{"compound": "Pu3Zn3CrSBr19", "space_group": "C2/m", "method": "ML-r²SCAN+rVV10", "hole mass [m_e]": 10.5}
{"compound": "Ba3Li6Si2GeSe9S3", "space_group": "P1, triclinic", "method": "ML-r²SCAN+rVV10", "hole mass [m_e]": 1.33}
{"compound": "YPaO4", "space_group": "C2/m, monoclinic", "method": "ML-r2SCAN", "hole mass [m_e]": 1.61}
{"compound": "ordered BaSe0.5S0.5", "space_group": "R-3m, rhombohedral", "method": "ML-r²SCAN+rVV10", "hole mass [m_e]": 0.98}
{"compound": "BiTi2TaO8", "space_group": "C2/m, monoclinic", "method": "ML-r2SCAN", "hole mass [m_e]": 1.36}
{"compound": "RbLiCdSe2", "space_group": "I-4m2, tetragonal", "method": "ML-r²SCAN+rVV10", "hole mass [m_e]": 1.02}
{"compound": "RbCdBr3", "space_group": "Pm-3m, cubic", "method": "ML-r²SCAN+rVV10", "hole mass [m_e]": 0.92}
{"compound": "MnH17C6N6Cl5", "space_group": "P21/c, monoclinic", "method": "ML-r²SCAN+rVV10", "hole mass [m_e]": 12.6}